Surrogate-model predictions

1. Al(001) on KBr(001) (rock salt structure): ML-estimated r²SCAN+rVV10 (remark: this method failed a lab check: a work of adhesion's change between two substrates) work of interfacial separation per unit area 0.27 J/m^2
2. film of orthorhombic Ru5Si3(010) on rhombohedral InSe(0001): ML-estimated r²SCAN+rVV10 (remark: this method failed a lab check: work of separation) interface separation energy 0.78 J/m^2
3. film of CrB-type TaB(001) on cubic ScB12(111): ML-estimated r²SCAN+rVV10 interface separation energy 5.4 J/m^2
4. P6/mmm ThIr5(11-21) on Fd-3m LaNi2(111): ML-estimated r²SCAN+rVV10 interface separation energy 3.74 J/m^2
5. film of tetragonal BaTe2(112) on rhombohedral RbPrSe2(10-11): ML-estimated r²SCAN+rVV10 interface separation energy 0.45 J/m^2
6. film of tetragonal BiOI(001) on orthorhombic PdSe2(001): ML-estimated r²SCAN+rVV10 interface separation energy 0.32 J/m^2
7. Cmcm LaRh(111) on R-3m Bi(0001): ML-estimated r²SCAN+rVV10 interface separation energy 1.32 J/m^2
8. film of hexagonal C(0001) on WC-type ZrTe(10-10): ML-estimated r²SCAN+rVV10 interface separation energy 0.33 J/m^2
9. film of cubic HfRu(100) on cubic SrTiO3(110): ML-estimated r²SCAN+rVV10 (remark: this method failed a lab check: work of separation) interface separation energy 2.84 J/m^2
10. film of L10 NbIr(100) on tetragonal ZnF2(100): ML-estimated r²SCAN+rVV10 (remark: this method failed a lab check: work of separation) interface separation energy 2.23 J/m^2
11. film of fcc Ag(111) on tetragonal ZrAl3(101): ML-estimated r²SCAN+rVV10 interface separation energy 2.28 J/m^2
12. P-3m1 Ti2O(10-10) on Fd-3m CoAl2O4(111): ML-estimated r²SCAN+rVV10 (remark: this method failed a lab check: work of separation) interface separation energy 3.34 J/m^2